Q: What does ML-HSE06 + SOC give for Zn0.5Mg0.5S0.375Se0.625/In0.8125Ga0.1875As0.8125P0.1875, strained to Ge (110) (remark: this method failed a lab check)?
A: The CBO (second layer relative to the first layer) is -0.71 eV.

Q: What does ML-HSE06 + SOC give for Si0.46875Ge0.53125/Si0.5Ge0.5, strained to Si (001) (remark: this method failed a lab check)?
A: The CBO (second layer relative to the first layer) is -0.01 eV.

Task: estimate the ML-HSE06 + SOC result for In0.3125Ga0.6875Sb/In0.25Al0.375Ga0.375As0.1875Sb0.8125, strained to GaSb (001) (remark: this method failed a lab check).
Answer: CBO (second layer relative to the first layer) 0.20 eV

Q: What does ML-HSE06 + SOC give for InSb/Cd0.125Mg0.875Te on In0.8125Al0.1875Sb(001) (remark: this method failed a lab check)?
A: The CBO (second layer relative to the first layer) is 1.20 eV.

Task: estimate the ML-HSE06 + SOC result for Mg0.0625Zn0.9375O/In0.125Al0.875N on Mg0.125Zn0.875O(0001) (remark: this method failed a lab check).
Answer: CBO (second layer relative to the first layer) 0.92 eV

Task: estimate the ML-HSE06 + SOC result for In0.125Ga0.875As/GaP, strained to GaAs0.1875P0.8125 (001) (remark: this method failed a lab check).
Answer: CBO (second layer relative to the first layer) 0.19 eV

Task: estimate the ML-HSE06 + SOC result for Cd0.4375Mg0.5625S0.5Se0.5/In0.9375Al0.0625P, strained to GaAs0.3125Sb0.6875 (110) (remark: this method failed a lab check).
Answer: CBO (second layer relative to the first layer) -0.26 eV

Q: What does ML-HSE06 + SOC give for Al0.6875Ga0.3125P/ZnS0.375Se0.625, strained to InP (001) (remark: this method failed a lab check)?
A: The CBO (second layer relative to the first layer) is 0.16 eV.